Estimates, from a fitted model

Columns: ML-estimated fundamental band gap [eV]; ML-estimated enthalpy of formation ΔH_f [eV/atom]; ML-estimated static dielectric constant; ML-estimated bulk modulus [GPa]
O6Sb2Ta: 3.1, -2.11, 44.6, 67
GaN0.9997S0.0003: 3.4, -0.75, 9.4, 206
Ag2MgSe4Si: 2.5, -0.63, 8.4, 52
Al2.4Ga1.6C: 0.9, -0.13, 24.6, 108
BaFeNd2S5: 0.9, -1.97, 31.2, 65
AgGaSiS4: 3.4, -0.76, 8.4, 45.2
Ba7.98Cd0.02Sn4S15: 2.5, -1.68, 13.2, 33.9
Gd2Sn0.98Ba0.02Se5: 0.9, -1.48, 24.4, 66
Mg2Eu0.98Ca0.02Bi2: 0.28, -0.70, 16.2, 34.7
GeKS7Y3: 2.8, -1.84, 13.9, 58
Rb0.06Cs0.94PbI3: 1.8, -1.07, 17.6, 12.1
AlAsCl4Te: 2.6, -1.11, 7.5, 11.7
Zr0.4Nb1.6N3.03O0.12: 1.4, -1.21, 60, 272
Cd0.96Be0.04Te: 1.6, -0.49, 10.4, 42.6
LaS0.8W0.2O: 1.6, -3.00, 20.0, 103
HfOTe: 1.2, -2.34, 20.7, 51